| Crystal | Space group | Functional | Hole mass (in the ab plane) [m_e] |
|---|---|---|---|
| Tl2NbBr4F2 | I4/mmm | ML-r²SCAN+rVV10 | 3.2 |
| CeYH2IBr3 | P-6m2 | ML-r²SCAN+rVV10 | 15.3 |
| Na2WBr6 | P-4m2 | ML-r²SCAN+U+rVV10 | 3.6 |
| Mg2PdO4 | P4122 | ML-r²SCAN | 4.5 |
| CeOF2 | R3m | ML-r²SCAN+rVV10 | 4.2 |
| MgZn2P2 | P-4m2 | ML-r²SCAN | 0.56 |
| Gd2O2Se | P63/mmc | ML-r²SCAN | 0.69 |
| H7SbN4 | P42/nmc | ML-r²SCAN | 3.12 |
| HfRhSbO6 | P42nm | ML-r²SCAN+U | 5.0 |
| Cu2NaAsO4 | I-4 | ML-r²SCAN | 5.2 |
| Rb3Se2S | P-62m | ML-r²SCAN+rVV10 | 6.3 |
| CsRbNa2OCl2 | I4mm | ML-r²SCAN+rVV10 | 1.88 |
| YNp6Ti2PbS14 | P64 | ML-r²SCAN | 9.7 |
| K3Y3Sn2PtSe9 | R-3m | ML-r²SCAN | 0.73 |
| Ra2NiAlO6 | R3 | ML-r²SCAN+U | 4.7 |
| Ag2CdGeTe4 | I-4 | ML-r²SCAN+rVV10 | 0.50 |